Rough figures, taken from calculations and perturbed at random.

At the approximate HSE06 + SOC level, the ΦBn shift for Sb for Si in plane 2 (site 4, with 2 Ti and 3 Si as neighbours) at a contact of amorphous Ti0.50Si0.50 on Si, sample 23 is -0.2 eV.
Approximate PBE0 | the (Si_B + C_B) complex in h-boron nitride | charge-state transition level (0/+) referenced to the VBM | about 3.18 eV
What does approximate r²SCAN (VASP, relaxed) give for the ΦBn shift of the Al-doped a-Ti0.33Si0.67/Si contact (sample 3, dopant on Si site 1 in plane 2, with 4 Si neighbors)? 0.24 eV.
The metastable charge-state transition level (5-/4-) referenced to the VBM for the (Va_Si + P_Si) complex in β-trisilicon tetranitride (remark: P_Si–v_Si(-5) may not be converged; P_Si–v_Si can rearrange into a lower defect), according to approximate HSE06 hybrid DFT, is 4.96 eV.
The binding energy Eb (energy released on pairing) for Al_Hf^0 + Va_O^2+ → (Al_Hf-Va_O)^2+ obtained with approximate r2SCAN meta-GGA for the (Va_O + Al_Hf) complex in hafnium(IV) oxide (No. 29) is about 0.7 eV.
What does approximate HSE06 hybrid DFT give for the metastable charge-state transition level (3-/2-) referenced to the VBM of the (Mg_Zr + Ca_Zr) complex in monoclinic zirconium(IV) oxide (remark: the host may rearrange around Ca_Zr–Mg_Zr(-2))? about 2.30 eV.
We consider migration of the germanium interstitial in corundum aluminum(III) oxide (+4 charge state), for which the approximate r2SCAN meta-GGA ΔEm for 3D migration is about 3.48 eV.
As for Ga incorporated on Ge or Si sites at the boundary between the Ge layer and the underlying Si(111) (1.95×10¹⁴/cm²), the interface segregation energy E_seg with respect to bulk Ge with approximate r2SCAN meta-GGA comes out at about 0.11 eV.
Q: What is the approximate r²SCAN (VASP, relaxed, spin orbit: False) dopant segregation energy referenced to the bulk for In for Si in plane 3 (site 4, with 1 Ti and 4 Si as neighbours) at a contact of amorphous Ti0.50Si0.50 on Si, sample 11? A: -1.11 eV.
Our approximate HSE06 hybrid DFT estimate of the binding energy Eb (energy released on pairing) for neutral defects for the (F_O + F_O) complex in α-quartz silicon(IV) oxide (No. 154) (remark: the host may rearrange around F_O(0)) is about 3.66 eV.
The approximate HSE06 + SOC value of the ΦBn shift for B for Si in plane 4 (site 1, with 4 Si as neighbours) at a contact of amorphous Ti0.50Si0.50 on Si, wide sample 1 is about 0.34 eV.
Approximate r2SCAN meta-GGA | the (N_O + In_Hf) complex in monoclinic hafnium(IV) oxide | charge-state transition level (+/3+) referenced to the VBM | about 1.07 eV
Estimated segregation energy from bulk In0.25Ga0.75As for N in place of As at the interface of In0.25Ga0.75As on GaAs(001) (1.56×10¹⁴ per cm²) (approximate HSE06 hybrid DFT): about 0.0 eV.
Approximate r2SCAN meta-GGA puts the E_seg,min for Ru with Co in solid solution (700 K) at about -0.3 eV.
Approximate r²SCAN (VASP, relaxed, force limit: 0.01, spin orbit: False) | Sn for Si in plane 4 (site 2, with 4 Si as neighbours) at a contact of amorphous Ti0.33(Si,Ge)0.67 on Si0.5Ge0.5, sample 3 | dopant segregation energy referenced to the bulk | 0.16 eV
Note that the approximate HSE06 hybrid DFT binding energy Eb (energy released on pairing) for N_O^- + Ta_Hf^4- → (N_O-Ta_Hf)^5- for the (Ta_Hf + N_O) complex in o-hafnium(IV) oxide (No. 29) (remark: some electrons of N_O–Ta_Hf(-5) may be the host's own; N_O–Ta_Hf(-5) may not be converged; some electrons of Ta_Hf(-4) may be the host's own) is about -0.30 eV.
For the tantalum–vacancy pair moving on the zirconium sublattice in monoclinic zirconium(IV) oxide (-3 charge state), approximate r2SCAN meta-GGA gives the highest saddle-point energy for solute jumps as 2.25 eV.
